Estimated by a model fitted to DFT

Task: estimate the ML-estimated r²SCAN+rVV10 result for F$\bar{4}$3m AlAs(110) grown on Pnma LaFeO$_{3}$(110).
Answer: ideal work of separation (W$_{sep}$) 1.56 J m⁻²

Q: What does ML-estimated r²SCAN+rVV10 give for Fm$\bar{3}$m Ag(110) grown on P$\bar{3}$m1 SrMg$_{2}$As$_{2}$(10$\bar{1}$1) (remark: this method failed a lab check: work of separation)?
A: The ideal work of separation (W$_{sep}$) is 1.31 J m⁻².

Q: What does ML-estimated r²SCAN+rVV10 give for Fm$\bar{3}$m Ir(111) grown on Pnma SrNbO$_{3}$(010)?
A: The ideal work of separation (W$_{sep}$) is 3.18 J m⁻².

Task: estimate the ML-estimated r²SCAN+rVV10 result for Pm$\bar{3}$m TbHg(100) grown on F$\bar{4}$3m TiPtGe(100) (remark: this method failed a lab check: work of separation).
Answer: ideal work of separation (W$_{sep}$) 2.93 J m⁻²

Q: What does ML-estimated r²SCAN+rVV10 give for P63/mmc Ti2GaC(0001) on Pm-3m YbIn(100)?
A: The ideal work of separation (W$_{sep}$) is 3.37 J m⁻².

Q: What does ML-estimated r²SCAN+rVV10 give for P4$_{2}$/mnm Ti$_{2}$N(110) grown on P$\bar{3}$m1 La$_{2}$O$_{3}$(01$\bar{1}$1) (remark: this method failed a lab check: work of separation)?
A: The ideal work of separation (W$_{sep}$) is 2.01 J m⁻².

Q: What does ML-estimated r²SCAN+rVV10 give for Pm$\bar{3}$m AuZn(110) grown on Fm$\bar{3}$m LaS(100)?
A: The ideal work of separation (W$_{sep}$) is 1.59 J m⁻².

Task: estimate the ML-estimated r²SCAN+rVV10 result for the Pt$_{3}$Sn(111)/Ti-terminated TiB$_{2}$(0001) (aluminium diboride type) interface (remark: this method has passed no lab check, and failed one on pairs that react).
Answer: separation work 5.18 J m⁻²